# Approximate values from a learned model for real and hypothetical materials

Rb2Ca6Si4O15 (P2/c), Ca on Rb's site, in the growth that favours it most by ML-r2SCAN with HSE06 band edges (remark: further charges may be stable) → formation energy with the Fermi level at midgap 0.03 eV
KCu3Te2 (C2/m), Cu vacancy (V_Cu), under the most favorable growth conditions for the defect by ML-r2SCAN with HSE06 band edges (remark: further charges may be stable) → formation energy with the Fermi level at midgap -0.59 eV
La2Si2O7 (P-1), C on O's site, in the growth that favours it most by ML-r2SCAN with HSE06 band edges (remark: further charges may be stable) → formation energy with the Fermi level at midgap 3.30 eV
Mg2ZnSe2S (Cmc21), F on S's site, in the growth that favours it most by ML-r2SCAN with HSE06 band edges (remark: further charges may be stable) → formation energy with the Fermi level at midgap 1.07 eV
TiO2 (P2_1/c), O-site N (N_O), under the most favorable growth conditions for the defect by ML-r2SCAN with HSE06 band edges (remark: further charges may be stable) → formation energy with the Fermi level at midgap 2.41 eV
Be5Sb2Te4 (I-4m2), H interstitial (H_i) by an ML model of the study of a defect (r2SCAN+rVV10, against HSE06's band edges) (remark: further charges may be stable) → E_form (mid-gap Fermi level, growth conditions favoring the defect) 1.65 eV
Al4SbAs3 (P-43m), Sb-site C (C_Sb), under the most favorable growth conditions for the defect by ML-r2SCAN+rVV10 with HSE06 band edges (remark: further charges may be stable) → formation energy with the Fermi level at midgap 0.98 eV
LiLaW2O8 (P-1), interstitial O (O_i), under the most favorable growth conditions for the defect by ML-r2SCAN with HSE06 band edges (remark: further charges may be stable) → formation energy with the Fermi level at midgap 2.22 eV